# Machine-learning estimates for known or invented materials

amorphous Al54Nb29Ti17 oxide / ML-r2SCAN+rVV10 (remark: a learned potential made the glass) / E: 124 GPa
Co14Fe46P14Zr26 amorphous alloy / ML-r²SCAN (remark: a learned potential made the glass; the modulus is about 15% above a fully relaxed glass's) / E: 128 GPa
amorphous Si52Zr48 oxide / ML-r2SCAN+rVV10 (remark: a learned potential made the glass) / E: 86 GPa
a-Ge0.53Si0.29Al0.18O1.91 / ML-r2SCAN+rVV10 (remark: a learned potential made the glass) / E: 57 GPa
a-La45S34Sn21 / ML-r2SCAN+rVV10 (remark: a learned potential made the glass) / E: 51.0 GPa
a-In12Sn14Te74 / ML-r2SCAN+rVV10 (remark: a learned potential made the glass) / E: 23.2 GPa
a-Zr0.38Hf0.37Ti0.16Al0.09O1.955 / ML-r2SCAN+rVV10 (remark: a learned potential made the glass) / E: 140 GPa
a-Ge16S6Te78 / ML-r2SCAN+rVV10 (remark: a learned potential made the glass) / E: 19.1 GPa
a-Li0.4Si0.39Y0.21O1.295 / ML-r2SCAN+rVV10 (remark: a learned potential made the glass) / E: 83 GPa
a-Si0.65Ti0.19Ta0.16OxNy (N/(N+O) = 0.64) / ML-r2SCAN+rVV10 (remark: a learned potential made the glass) / E: 162 GPa
a-Ga0.57In0.19Zn0.15Hf0.09O1.47 / ML-r2SCAN+rVV10 (remark: a learned potential made the glass) / E: 113 GPa
a-Al0.63La0.37OxNy (N/(N+O) = 0.38) / ML-r2SCAN+rVV10 (remark: a learned potential made the glass) / E: 115 GPa
amorphous La67P23Sn6Zr4 oxide / ML-r2SCAN+rVV10 (remark: a learned potential made the glass) / E: 74 GPa
amorphous Ca58Zr30N12 / ML-r²SCAN (remark: a learned potential made the glass; the modulus is about 15% above a fully relaxed glass's) / E: 27.7 GPa
a-B0.38Si0.27N0.18H0.17 (density 1.978 g/cm³) / ML-r2SCAN+rVV10 (remark: a learned potential made the glass) / E: 104 GPa
a-La0.77Al0.23O1.5 / ML-r2SCAN+rVV10 (remark: a learned potential made the glass) / E: 83 GPa